Estimates, from a fitted model

Columns: ML-estimated resistivity [μΩ-cm]; ML-estimated volume modulus [GPa]; ML-estimated tensile modulus [GPa]; ML-estimated isotropic shear modulus [GPa]
MnHfInSi: 113 125 156 60
Zr2Ni2N: 55 186 225 84
PrNi2Pt2C: 63 184 165 62
CaVTe3: 353 38.1 42.6 16.4
EuPd2Pb: 67 78 55 21.0
TbMo0.5Ti0.5Si: 145 103 152 59
NbBa: 76 23.2 28.6 11.1
PrOs4In12: 122 95 127 49.2